Estimates for ideal, clean interfaces

1. anti-ThCr2Si2-type Gd2BiO2 (001)/tetragonal MnIr (101) stack: ML-predicted r²SCAN+rVV10 work of separation per unit area 2.9 J/m^2
2. Pnma YFeO3(110) on R-3c RhF3(01-12): ML-predicted r²SCAN+rVV10 work of separation per unit area 2.1 J/m^2
3. Pm-3m ScAl3(100) on I41/amd WB(001): ML-predicted r²SCAN+rVV10 work of separation per unit area 3.4 J/m^2
4. orthorhombic NaAlF4 (010)/orthorhombic Ca2SiO4 (010) stack: ML-predicted r²SCAN+rVV10 work of separation per unit area 0.8 J/m^2
5. cubic Ta3Al2C (100)/orthorhombic BaBr2 (100) stack: ML-predicted r²SCAN+rVV10 (remark: this method failed a lab check: work of separation) work of separation per unit area 0.9 J/m^2
6. tetragonal Hf3Si2 (100)/B2 HoRh (100) stack: ML-predicted r²SCAN+rVV10 work of separation per unit area 4.6 J/m^2
7. Cmcm La3TaO7(001) on I-42d CuInS2(110): ML-predicted r²SCAN+rVV10 work of separation per unit area 1.1 J/m^2
8. B2 TiRe (110)/tetragonal Cu2HgSiTe4 (110) stack: ML-predicted r²SCAN+rVV10 (remark: this method failed a lab check: work of separation) work of separation per unit area 2.4 J/m^2
9. Fm-3m Fe3Al(110) on C2/m Ta2Te3(20-1): ML-predicted r²SCAN+rVV10 work of separation per unit area 1 J/m^2
10. tetragonal AgGaS2 (110)/orthorhombic Sr2Si (001) stack: ML-predicted r²SCAN+rVV10 work of separation per unit area 1.4 J/m^2
11. hexagonal LaCu2 (10-11)/orthorhombic Ca3VN3 (001) stack: ML-predicted r²SCAN+rVV10 (remark: this method failed a lab check: work of separation) work of separation per unit area 1.6 J/m^2
12. cubic ZrRh3 (100)/tetragonal Ba2Nb5O9 (001) stack: ML-predicted r²SCAN+rVV10 work of separation per unit area 2 J/m^2